Surrogate-model predictions

According to surrogate r2SCAN+rVV10, TaB(111) with a TmIn3(100) overlayer has a work of separation of 2.91 J m⁻².